Machine-learning estimates, not calculations

[ML-predicted r2SCAN+rVV10] cubic ZnSe (110) with a cubic LaCd (100) overlayer (remark: this method failed a lab check: work of separation): W_sep = 1.66 J/m²